ML estimates for possibly hypothetical materials (not simulated directly).

Q: What does ML-r²SCAN give for Mg21Sc21Tc3Ni15Pt7 in P-62m, #189?
A: The R(550 nm) is 56.5 %.

Task: estimate the ML-r²SCAN result for Sc2TiGa in P4/mmm, #123.
Answer: D_calc 4.36 g/cc

Q: What does ML-r²SCAN+rVV10 give for Li2Sr2SbP in P-6m2?
A: The hole density-of-states effective mass is 0.61 m_0.

Task: estimate the ML-r²SCAN result for NaInSe2 (10-14) in R-3m, #166.
Answer: mean of the two principal surface stresses (tension positive) 0.85 N/m